Surrogate-model predictions

{"compound": "α-quartz SiO2", "system": "vacancy of O next to interstitial Cr", "method": "ML-HSE06", "remark": "shallow levels aren't counted", "transition level for +4/+2 relative to the VBM [eV]": 0.64}
{"compound": "bulk hexagonal BN", "system": "complex of Ga at a site normally held by B and C occupying one B site at nearest-neighbour separation", "method": "ML-HSE06", "energy lowering upon pairing, C_B(+1) + Ga_B(0) → C_B–Ga_B(+1) [eV]": 0.42}
{"compound": "wurtzite GaN", "space_group": "P63mc", "system": "Li at an interstitial site as a nearest neighbour of a single Mn interstitial", "method": "ML-estimated HSE06", "binding energy (positive if they attract) (Li_i(+1) + Mn_i(+1) → Li_i–Mn_i(+2)) [eV]": -0.14}
{"compound": "CdTe", "space_group": "F-43m", "system": "Mo in interstitial configuration, q = +3, zinc-blende", "method": "surrogate r2SCAN", "migration barrier [eV]": 1.15}
{"compound": "zinc-blende InP", "system": "Ge_In-Sn_In pair", "method": "estimated HSE06", "reaction energy gain for Ge_In(+1) + Sn_In(+1) → Ge_In–Sn_In(+2) [eV]": -0.3}
{"compound": "α-Al2O3", "system": "Cr_i, q = 0", "method": "estimated HSE06", "migration energy [eV]": 3}
{"compound": "rutile GeO2", "system": "1NN complex of the Ta-on-Ge substitution with the F_i defect", "method": "surrogate HSE06", "binding energy evaluated at the valence band's top [eV]": 0.01}
{"compound": "monoclinic ZrO2", "system": "complex of Ag at a Zr site and a C_i interstitial", "method": "estimated HSE06", "binding energy (positive if they attract) (Ag_Zr(-3) + C_i(0) → Ag_Zr–C_i(-3)) [eV]": 0.98}